Estimated by a model fitted to DFT

crystal  space group  case  method  remark  result
monoclinic hafnium(IV) oxide  -  S-Y pair (SO–YHf)  ML-estimated HSE06  shallow levels aren't counted  ε(1−/2−) − E$_{v}$ 5.67 eV
alpha-aluminum(III) oxide  R$\bar{3}$c, No. 167  Sc-C pair (Sc$_{\mathrm{Al}}$–C$_{\mathrm{i}}$)  ML-predicted HSE06  shallow levels aren't counted  ε(0/1−) − E$_{v}$ 5.04 eV
4H-carborundum  -  B-N pair (BSi–NSi)  estimated HSE06  -  binding energy for (B$_{\mathrm{Si}}$–N$_{\mathrm{Si}}$)′′ from B$_{\mathrm{Si}}$′ + N$_{\mathrm{Si}}$′ (positive if bound) -0.19 eV
germanium (Ge)  -  diffusion of Ge-site Sb via Ge vacancies, charge state -1  surrogate r²SCAN  -  migration barrier 0.98 eV
wurtzite GaN  P63mc  Ge on Ga's site next to Mn on Ga's site  surrogate HSE06  shallow levels aren't counted  ε(1+/0) − E$_{v}$ 1.17 eV
gallium monoarsenide (GaAs)  -  Li-Mg pair (LiGa–MgGa)  ML-HSE06  shallow levels aren't counted  ε(0/1−) − E$_{v}$ 0.1 eV
monoclinic zirconium(IV) oxide  P2$_{1}$/c, No. 14  Ge-In pair (GeZr–InZr)  surrogate HSE06  shallow levels aren't counted  E$_{c}$ − ε(2+/1+) 4.95 eV
low quartz (silicon(IV) oxide)  -  Sc-N pair (Sc$_{\mathrm{Si}}$–N$_{\mathrm{i}}$)  ML-HSE06  -  binding energy for neutral defects (positive if bound) 3.11 eV
elemental silicon (Si)  -  Cl-Cr pair (Cl$_{\mathrm{i}}$–Cr$_{\mathrm{i}}$)  estimated HSE06  -  binding energy for (Cl$_{\mathrm{i}}$–Cr$_{\mathrm{i}}$)$^{×}$ from Cl$_{\mathrm{i}}^{×}$ + Cr$_{\mathrm{i}}^{×}$ (positive if bound) 1.07 eV
β-trisilicon tetranitride  -  Be-Zr pair (BeSi–ZrSi)  ML-predicted HSE06  -  binding energy for (Be$_{\mathrm{Si}}$–Zr$_{\mathrm{Si}}$)$^{×}$ from Be$_{\mathrm{Si}}^{×}$ + Zr$_{\mathrm{Si}}^{×}$ (positive if bound) 0.7 eV
cubic scandium sesquioxide  Ia$\bar{3}$, No. 206  C-Cl pair (C$_{\mathrm{O}}$–Cl$_{\mathrm{i}}$)  ML-HSE06  shallow levels aren't counted  E$_{c}$ − ε(1−/2−) 1.37 eV
aluminium nitride (AlN)  -  Ge-K pair (Ge$_{\mathrm{Al}}$–K$_{\mathrm{i}}$)  surrogate HSE06  shallow levels aren't counted  ε(2+/0) − E$_{v}$ 3.93 eV